# Properties predicted by machine learning for materials that may not exist

ML-r²SCAN with HSE06 band edges predicts that the point defect H_i in CaIn2O4 (calcium indium oxide) (Fd-3m) (growth conditions giving the lowest defect formation energy) (remark: further charges may be stable) has an E_f(q = +1, EF = E_VBM) of -1.52 eV. ML-r²SCAN+rVV10 with HSE06 band edges predicts that the point defect Sr_Ca in CaAs2Se4 (R-3m) (growth conditions giving the lowest defect formation energy) (remark: further charges may be stable) has an E_f(q = +1, EF = E_VBM) of 0.55 eV. ML-r²SCAN with HSE06 band edges gives the point defect F_S in Zn2SeS (P-4m2) (growth conditions giving the lowest defect formation energy) (remark: further charges may be stable) an E_f(q = +1, EF = E_VBM) of -0.37 eV. ML-r²SCAN with HSE06 band edges predicts that the point defect F_O in Lu6Ge4O17 (P2/c) (growth conditions giving the lowest defect formation energy) (remark: further charges may be stable) has an E_f(q = +1, EF = E_VBM) of -2.48 eV. ML-r²SCAN with HSE06 band edges predicts that Au on Zn's site in Zn2GeO3 (Pna21) (in the growth that favours it most) (remark: further charges may be stable) has an E_f(q = +1, EF = E_VBM) of 1.31 eV. ML-r²SCAN+rVV10 with HSE06 band edges gives Si on Ga's site in Cu3Ga3Te4Se2 (C2) (in the growth that favours it most) (remark: further charges may be stable) an E_f(q = +1, EF = E_VBM) of 0.15 eV. ML-r²SCAN+rVV10 with HSE06 band edges gives the point defect F_Se in InSe (indium selenide) (R3m) (growth conditions giving the lowest defect formation energy) (remark: further charges may be stable) an E_f(q = +1, EF = E_VBM) of 0.66 eV. ML-r²SCAN+rVV10 with HSE06 band edges gives interstitial H in AlIn2GaTe8Au4 (I-4) (in the growth that favours it most) (remark: further charges may be stable) an E_f(q = +1, EF = E_VBM) of 1.33 eV. ML-r²SCAN with HSE06 band edges gives the point defect Sc_Mg in BaMgF4 (barium magnesium fluoride) (Cmc2_1) (growth conditions giving the lowest defect formation energy) (remark: further charges may be stable) an E_f(q = +1, EF = E_VBM) of -5.85 eV. ML-r²SCAN with HSE06 band edges gives Sc on Se's site in RbNbSeS (P63mc) (in the growth that favours it most) (remark: further charges may be stable) an E_f(q = +1, EF = E_VBM) of 2.49 eV. ML-r²SCAN+rVV10 with HSE06 band edges gives interstitial S in CsKGeS3 (C2/m) (in the growth that favours it most) (remark: further charges may be stable) an E_f(q = +1, EF = E_VBM) of 0.29 eV. ML-r²SCAN+rVV10 with HSE06 band edges predicts that the point defect Vac_Ga in GaAl2P3 (gallium aluminum phosphide) (Cc) (growth conditions giving the lowest defect formation energy) (remark: further charges may be stable) has an E_f(q = +1, EF = E_VBM) of 2.73 eV. ML-r²SCAN+rVV10 with HSE06 band edges predicts that the point defect Ba_Au in AuInI2 (gold indium iodide) (I-42d) (growth conditions giving the lowest defect formation energy) (remark: further charges may be stable) has an E_f(q = +1, EF = E_VBM) of 0.86 eV. ML-r²SCAN with HSE06 band edges gives the point defect H_i in LaOF (P4/nmm) (growth conditions giving the lowest defect formation energy) (remark: further charges may be stable) an E_f(q = +1, EF = E_VBM) of -1.65 eV. ML-r²SCAN with HSE06 band edges predicts that the point defect H_i in GaAlAs2 (gallium aluminum arsenide) (I-42d) (growth conditions giving the lowest defect formation energy) (remark: further charges may be stable) has an E_f(q = +1, EF = E_VBM) of 1.26 eV. ML-r²SCAN+rVV10 with HSE06 band edges predicts that the point defect Ni_Mg in AgMg2InSe4 (silver magnesium indium selenide) (Cm) (growth conditions giving the lowest defect formation energy) (remark: further charges may be stable) has an E_f(q = +1, EF = E_VBM) of 0.60 eV.